Task: estimate the ML-r²SCAN+rVV10 result for the (210) surface of EuZnH4 (Pnma).
Answer: VBM depth below vacuum 3.1 eV

Q: What does ML-r²SCAN+rVV10 give for 45.2GeO2·41.8SrO·13Ta2O5 glass (remark: a learned potential made the glass)?
A: The energy of formation from the elements is -2.7 eV atom⁻¹.

Q: What does ML-r²SCAN+rVV10 with HSE06 band edges give for monolayer SnSe2 on Cr(110) (remark: this method failed a lab check)?
A: The n-type Schottky barrier height is 0.5 eV.

Task: estimate the ML model of a dielectric-dependent hybrid+SOC result for β-Al0.75In0.5Ga0.75O3/β-Ga2O3 on β-Al0.75In0.25GaO3(010) (remark: this method failed a lab check).
Answer: valence band offset of β-Al0.75In0.5Ga0.75O3 with respect to β-Ga2O3 0.1 eV

Q: What does ML-r²SCAN+rVV10 give for Ge19Sb35Te46 glass (remark: a learned potential made the glass)?
A: The dens. is 5.8 g/cc.

Q: What does ML-r²SCAN give for the Sc3Y3Ge2S3 (10-14) surface (R-3m, rhombohedral)?
A: The work function Φ is 3.2 eV.

Task: estimate the ML model of a learned potential result for 71.8SiO2·28.2Al2O3 glass.
Answer: dens. 2.4 g/cc

Q: What does ML-r²SCAN with HSE06 band edges give for a N self-interstitial (N_i) in Ga11O15N (P1, triclinic) (remark: further charges may be stable)?
A: The (+/0) level relative to the valence band maximum is 2.2 eV.

Q: What does ML-r²SCAN give for the Pd2NiPt3 (110) surface (P4/mmm, tetragonal)?
A: The work function Φ is 5.2 eV.

Q: What does ML-HSE give for HfAlMgN3 (Cc, monoclinic)?
A: The predicted Eg is 4.3 eV.

Q: What does ML-r²SCAN with HSE06 band edges give for TaSi2 on β-Ga2O3(100) (remark: this method failed a lab check)?
A: The n-type Schottky barrier height is 0.4 eV.

Q: What does ML-r²SCAN+rVV10 with HSE06 band edges give for the tetragonal Cu2CdSnS4 (001)/tetragonal CuGaS2 (110) heterointerface?
A: The valence band offset of Cu2CdSnS4 with respect to CuGaS2 is 0.3 eV.